Estimates from a network trained on simulations for real and hypothetical materials (not calculations)

1. orthorhombic perovskite sodium zinc fluoride: ML-DFT-r2SCAN hole eff. mass 2.34 m_e
2. Al2BiSb in I-42d, Mg on Al's site: ML-r²SCAN+rVV10 with HSE06 band edges (remark: further charges may be stable) E(0/-) - E_VBM 0.02 eV
3. strontium telluride in Fm-3m, phosphorus dopant on a tellurium site (P_Te): ML-r²SCAN+rVV10 with HSE06 band edges (remark: further charges may be stable) E(0/-) - E_VBM 0.80 eV
4. Be3Mn4O12SSi3 in P-43n: ML-r²SCAN+U (remark: without LO-TO splitting) top zone-centre optical mode 997 cm^-1
5. cuspidine (Ca4F2O7Si2), interstitial hydrogen (H_i), in the growth that favours it most: ML-r²SCAN with HSE06 band edges (remark: further charges may be stable) ΔH_f (E_F = E_VBM + E_g/2) 1.30 eV
6. Re(0001) on SrO(001) (rock salt structure): ML-r²SCAN+rVV10 with HSE06 band edges Schottky barrier to the conduction band 2.03 eV
7. Ag3In deposited on ZnTe(001): ML-DFT-r2SCAN interfacial energy σ 0.52 J m⁻²
8. ScAg3O6 in Pca21: ML-DFT-HSE06 predicted E_g 1.75 eV